Within ML-r2SCAN+rVV10, tetragonal Be6P3N in No. 136 (T = 300 K) is found to have a frequency at 90% cumulative lattice thermal conductivity of 312 cm⁻¹.

trigonal Au7Rh3Mn5Ba20 in No. 156 was studied in ML-r²SCAN, where its ħω_p (max) equals 1.29 eV.

Cs12Ag5CuSiTa5Te5S19 in P1 was studied in ML-r2SCAN+rVV10, where its largest site-resolved magnetic moment equals 0.355 Bohr magnetons.

Within ML-r²SCAN, hexagonal Ga3IrY3Si2 in No. 189 is found to have an unscreened Drude plasma energy of 3.00 eV.

Within ML-r²SCAN, trigonal Sn3La9C2 in No. 164 is found to have a spectral reflectance R(λ) at 550 nm of 45.0 %.

Within ML-r²SCAN, monoclinic Mo3As2MnB4 in No. 6 is found to have a lowest energy among non-FM spin configurations, referenced to FM of -24 meV per magnetic atom.

Within ML-r²SCAN, cubic AlNiLa6 in No. 200 is found to have a real part ε_1 of the complex permittivity for 633 nm light of -13.2.

Within ML-r²SCAN, tetragonal AgIrSr2C in No. 123 is found to have a fraction of incident sunlight absorbed by an opaque specimen of 50.1 %.